Provenance: each value below was estimated by a machine-learned model emulating the named method, and none was calculated or measured. Some random noise has been added.

Our surrogate HSE06 estimate of the total binding energy (neutral cluster relative to all its separate neutral parts, positive if bound) for the dopant-decorated vacancy In2Be2V in diamond-cubic Ge (Fd-3m) is about 3.21 eV.
What does surrogate r2SCAN give for the solute segregation energy (energy with the dopant at its preferred interface site less that with it in the semiconductor) of substitutional Bi on the Ge site at the boundary between Ge(111) and a film of Ru2Si (remark: an idealized interface)? -1.4 eV.
Surrogate HSE06 binding energy E<sub>b</sub> for neutral defects (positive = bound) for the Al interstitial neighboring the Cu interstitial (Al<sub>i</sub>–Cu<sub>i</sub>) in diamond cubic Si: 0.58 eV.
In surrogate r2SCAN, the segregation energy (minimum dopant energy over interface sites minus its energy within the semiconductor) associated with an extra B atom between lattice sites at the interface of Si(111) with an overlayer of Sc5Si3 (remark: an idealized interface) is -2.4 eV.
The value we adopt for the surrogate HSE06 binding energy (positive if they attract) (between neutral defects) of Na incorporated on the Ge sublattice adjacent to Li in an interstitial position in zinc blende SiGe (ordered alloy) is 1.9 eV.
The short answer is that the surrogate r2SCAN minimum segregation energy (interface minus semiconductor interior, at the most favourable site) for an extra Cr atom between lattice sites at the junction of a-SiO2 and SiGe3(001) (remark: an idealized interface; a learned potential made the glass) is about -1.7 eV.
Turning to the W(110)/fluorite-structured ThO2(111) stack with H impurities at 9.2e14 cm⁻² between the layers (remark: this method failed a lab check: a work of adhesion's change between two substrates), the surrogate r²SCAN+rVV10 separation energy per unit area (after relaxation, impurity kept on the side that minimizes the energy) amounts to 0.76 J m-2.
Modelling an interface holding B at 12.5 atoms per nm² between TiN(001) and Zr-terminated aluminium diboride-structured ZrB2(0001) (remark: not checked against measurements) with surrogate r2SCAN, one finds that the relaxed work of separation (cost per unit area of detaching the film, with the impurity on the more favourable face) is about 2.7 J m-2.
For Sc (hcp) on Si(100) with a single Nb interstitial at the interface (remark: an idealized interface), the surrogate r2SCAN segregation energy (best interface site versus semiconductor bulk, negative values favour pile-up) is -1.92 eV.
What does surrogate r²SCAN+rVV10 give for the relaxed separation work (lower of the values for leaving the impurity on the film or on the substrate) of the interface between Cu(111) and Ta-terminated TaN(0001) (tungsten carbide type) containing Cl at 5.8 atoms per nm² (remark: this method has passed no lab check, and failed one on pairs that react)? 0.3 J m-2.
Method: surrogate HSE06; property: Eb (neutral defects, positive = bound); structure: a complex of substitutional Fe and substitutional Br in Ge; value: about 1.54 eV.
This section concerns an interface between Y5Ge3 and Ge(111) containing one Si atom in place of a host Ge atom (remark: an idealized interface), whose interface segregation energy (lowest-energy interface site minus semiconductor bulk site) in surrogate r2SCAN is 0.34 eV.
Next is an overlayer of Al3Sc(111) on TiSi2(111) (C49 type) with O at a dose of 9.7e14 cm^-2 at the buried interface (remark: this method has passed no lab check, and failed one on pairs that react), where surrogate r²SCAN+rVV10 puts the work of separation (relaxed separated slabs minus the joined interface, per unit area, with the impurity on its preferred side) at 0.9 J m-2.
Modelling TaAl3 (relaxed from COD 4312726) on Si(100) with Bi at a site normally held by Si at the interface (remark: an idealized interface) with surrogate r2SCAN, one finds that the best-site segregation energy (interface minus semiconductor interior) is -1.0 eV.
Next is the PdGe/Si(100) interface with a single Cu interstitial (remark: an idealized interface), where surrogate r2SCAN puts the best-site segregation energy (interface minus semiconductor interior) at -1.6 eV.
Surrogate HSE06 pair binding energy (neutral defects, energy cost of separating the pair) for interstitial N next to interstitial S in bixbyite In2O3 (Ia-3): about 3.7 eV.
The surrogate r2SCAN prediction for the relaxed separation work (lower of the values for leaving the impurity on the film or on the substrate) of a layer of Cu(001) on a substrate of zircon-structured HfSiO4(101) with an amount of S equivalent to 1/3 ML sandwiched between them (remark: not checked against measurements) is about 0.50 J m-2.
Surrogate r2SCAN puts the relaxed separation energy per unit area for Ag(111) on α-MoB-structured MoB(112) with 7.8e14 atoms/cm² of Cl trapped beneath the film (remark: not checked against measurements) at 0.26 J m-2.
